Learned estimates of DFT results for known or invented materials (not calculations)

Compound  Symmetry  Method  Predicted onset above band gap [eV]
K₃SbO₂S₂  #14  ML-r²SCAN shifted to the HSE06 gap  0.102
MgGa₂F₆  #15  ML-r²SCAN shifted to the HSE06 gap  0.133
Rb2Al2Sb2O7  P-3m1  ML-r²SCAN shifted to the HSE06 gap  0.220
C24H24Sc2O8  P-1  ML-r²SCAN+rVV10 shifted to the HSE06 gap  0.045
S13H14Br2Ti  C2/c  ML-r²SCAN+rVV10 shifted to the HSE06 gap  0.055
LiCuTiSe₃  #33  ML-r²SCAN shifted to the HSE06 gap  0.119
MgCd₆Ge₂Te₅S₄  #15  ML-r²SCAN+rVV10 shifted to the HSE06 gap  0.256
Sb5H4O2S3  P21/c  ML-r²SCAN+rVV10 shifted to the HSE06 gap  0.172
CsBi2VO6  Cc  ML-r²SCAN+rVV10 shifted to the HSE06 gap  0.132
CaPb₂I₆  #166  ML-r²SCAN+rVV10 shifted to the HSE06 gap  0.212
W₇Se₂₂  #13  ML-r²SCAN+rVV10 shifted to the HSE06 gap  0.218
Rb₃TaF₈  #36  ML-r²SCAN+U shifted to the HSE06 gap  0.416
C₁₂H₁₀Cl₂Pt₂Zn  #12  ML-r²SCAN+rVV10 shifted to the HSE06 gap  0.125
CsHSe3  P21  ML-r²SCAN+rVV10 shifted to the HSE06 gap  0.131
Cs3Se(BiSe2)  I4cm  ML-r²SCAN shifted to the HSE06 gap  0.058
IrTiSbO₆  #102  ML-r²SCAN+U shifted to the HSE06 gap  0.135